Approximate values from a learned model for possibly hypothetical materials

orthorhombic Ba3PbSe4 in #31 by ML-r2SCAN+rVV10 -> hole mass 1.01 m_e
orthorhombic CuGaO(PO4) in #62 by ML-DFT-r2SCAN (remark: without LO-TO splitting) -> highest zone-center phonon 1157 cm⁻¹
cubic Co2Cu2Ir6O19 in #197 by ML-r2SCAN, quasi-harmonic to first order -> mean linear thermal expansion at 300 K by r2SCAN 6.7 10⁻⁶/K
PtPb4 on InAs(001) by ML-DFT-r2SCAN -> interface energy 0.57 J/m²
orthorhombic Ca2Ta2Fe4O13 in #63, Ca_Fe center by ML-r2SCAN with HSE06 band edges (remark: further charges may be stable) -> transition level above valence band (0/-1) 0.94 eV
Eu3Ho3Au2O12 in P-1 by ML-DFT-HSE06 (remark: 4f levels left out) -> estimated band gap 2.74 eV
orthorhombic GaCrSe3 in #62 by ML-DFT-HSE06 -> electronic permittivity 7.45
amorphous Al47Ag27Y26 oxide by ML-DFT-r2SCAN (remark: a learned potential made the glass) -> estimated gap with tail states 3.03 eV
ML WS2/Bi(01-12) interface by ML-r2SCAN+rVV10 -> unrelaxed work of separation 0.34 J/m²
HfPdRh4Ga2 in P4/mmm by ML-DFT-r2SCAN -> estimated band gap 0.00 eV
Ir5Mg6 in Immm by ML-DFT-r2SCAN -> plasma frequency 4.68 eV
monoclinic AgAuI2Br2O12 in #14 by ML-DFT-HSE06 -> electron effective mass 3.6 electron masses
CsAlSe2 in C2/c by ML-evGW0 -> estimated band gap 5.15 eV
amorphous Zr18.1Nb11.7La1.9O68.3 by ML-r2SCAN+rVV10 (remark: a learned potential made the glass) -> density 5.24 g/cm³
tetragonal Ca4Sb2O(001) on tetragonal ZnCN2(110) by ML-r2SCAN+rVV10 (remark: this method failed a lab check) -> work of separation 0.62 J/m²
amorphous Zn42.9Si4.8O52.4 by ML-r2SCAN+rVV10 (remark: a learned potential made the glass) -> formation energy -1.75 eV/atom
tetragonal Bi8TeSe3O8 in #139, (101) facet, from the bulk band edges by ML-DFT-r2SCAN -> ionization energy 4.52 eV
monolayer SnSe2 on Os(0001) by ML-r2SCAN+rVV10 with HSE06 band edges (remark: this method failed a lab check) -> electron barrier 0.32 eV
PdCu3Ga2 in P-3m1, (0001) surface by ML-DFT-PBEsol -> work function 4.65 eV
orthorhombic Ca3VN3(100)/wurtzite-stannite Cu2CdSiSe4(110) heterostructure by ML-r2SCAN+rVV10 with HSE06 band edges -> valence offset (film less substrate) 0.74 eV
orthorhombic RbCa2Br5 in #71 by ML-r2SCAN+rVV10 -> electron effective mass 0.64 electron masses
fcc Cu(110)/corundum-type Mg4Nb2O9(0001) Schottky contact by ML-r2SCAN+rVV10 with HSE06 band edges (remark: this method failed a lab check) -> electron barrier 1.44 eV
a-SiO2/a-HfO2 interface with Bi–Lu oxide interlayer (cation ratio 50:50, total cation dose 3.6×10¹⁴ cm⁻²) by ML-DFT-r2SCAN (remark: a learned potential made the glass; this method failed a lab check; the HfO2 is largely crystalline) -> threshold shift -0.510 V
amorphous Si16.5Al15.8La4.4O63.3 by ML-DFT-r2SCAN (remark: a learned potential made the glass) -> estimated gap with tail states 4.28 eV
amorphous Al24.7Ge12.7O62.5 by ML-r2SCAN with HSE06's shift (remark: a learned potential made the glass; this method failed a lab check) -> estimated Tauc gap 4.64 eV
rhombohedral InSe(0001)/tetragonal BaTe3(001) heterostructure by ML-r2SCAN+rVV10 with HSE06 band edges -> valence offset (film less substrate) 0.64 eV
triclinic ordered Cs2BeSnSe0.5S3.5 in #1 by ML-DFT-r2SCAN -> bulk modulus 17.8 GPa
orthorhombic Cu2Ga2O5 in #33 by ML-r2SCANh (remark: without LO-TO splitting) -> highest zone-center phonon 732 cm⁻¹
C7H15BF3N3O3S in P-1 by ML-r2SCAN+rVV10 -> estimated band gap 4.34 eV
amorphous cobalt-nickel-hydrogen (50 at.% Co, 33 at.% Ni and 17 at.% H, 2.024 g/cm3) by ML-r2SCAN+rVV10 (remark: a learned potential made the glass) -> Young's modulus 141 GPa
tetragonal NaBaSn in #119, (1110) facet by ML-DFT-r2SCAN -> work function 2.52 eV
I-42d SiO2(110) on I41/a CaMoO4(001) by ML-r2SCAN+rVV10 (remark: this method failed a lab check) -> work of separation 1.90 J/m²